Machine-learning estimates, not calculations

LuRh₂(111)/YAlO₃(110)
functional: ML-r2SCAN+rVV10
remark: this method failed a lab check: work of separation
work of separation: 2.28 J/m²

Nb₅B₆(010)/TiTe₂(0001)
functional: ML-r2SCAN+rVV10
work of separation: 2.15 J/m²

Pt₂Si(100)/NaNO₃(112̄0)
functional: ML-r2SCAN+rVV10
remark: this method failed a lab check: work of separation
work of separation: 0.5 J/m²

film of Ce(111) on SrSnO₃(001)
functional: ML-r2SCAN+rVV10
remark: this method failed a lab check: a work of adhesion's change between two substrates
work of separation: 3.66 J/m²

NbTe₄(111)/Be₂C(111)
functional: ML-r2SCAN+rVV10
remark: this method failed a lab check: work of separation
work of separation: 0.51 J/m²

Cmcm CaAg(001) on R-3m CdCN2(11-20)
functional: ML-r2SCAN+rVV10
remark: this method failed a lab check: work of separation
work of separation: 1.57 J/m²

TaON(100)/Cr₂O₃(011̄2)
functional: ML-r2SCAN+rVV10
work of separation: 3.13 J/m²

Th(111)/TiTc(110)
functional: ML-r2SCAN+rVV10
work of separation: 3.55 J/m²

LaRh₂(100)/Cu₂ZnSnS₄(100)
functional: ML-r2SCAN+rVV10
remark: this method failed a lab check: work of separation
work of separation: 2.85 J/m²

Fm-3m LaSb(100) on Pnma Ca2Ge(100)
functional: ML-r2SCAN+rVV10
remark: this method failed a lab check: work of separation
work of separation: 0.91 J/m²

Cu(111)/YB₁₂(100)
functional: ML-r2SCAN+rVV10
work of separation: 3.01 J/m²

Cmcm TiSi2(001) on R-3m RbLuSe2(10-11)
functional: ML-r2SCAN+rVV10
remark: this method failed a lab check: work of separation
work of separation: 0.33 J/m²

Li(110)/RbSmSe₂(101̄4)
functional: ML-r2SCAN+rVV10
remark: this method failed a lab check: work of separation
work of separation: 0.84 J/m²

Pa-3 PdSb2(110) on F-43m TbNiSb(110)
functional: ML-r2SCAN+rVV10
remark: this method failed a lab check: work of separation
work of separation: 1.94 J/m²

P21/m TaSe3(001) on Pm-3m NbRh3(111)
functional: ML-r2SCAN+rVV10
work of separation: 2.19 J/m²

SrSiO₃(111̄)/CaGeN₂(100)
functional: ML-r2SCAN+rVV10
work of separation: 1.28 J/m²